Estimated by a model fitted to DFT

## wurtzite AlN, Ca_Al-O_i pair
ML-predicted HSE06 results
remark: shallow levels aren't counted
ε(+1/0) referenced to the valence band edge: 0.65 eV

## hexagonal GaN, B atom occupying a Ga site paired with a Mn interstitial
estimated HSE06 results
remark: shallow levels aren't counted
thermodynamic charge transition level (+2/+1) from the valence band: 1.51 eV

## monoclinic ZrO2, I on O's site next to interstitial N
estimated HSE06 results
remark: shallow levels aren't counted
thermodynamic -1/-2 level above the valence band: 4.92 eV

## ZrSiO4 (space group I41/amd), Re on Si's site next to interstitial Si
ML-predicted HSE06 results
remark: shallow levels aren't counted
transition level above valence band (+7/+6): 1.34 eV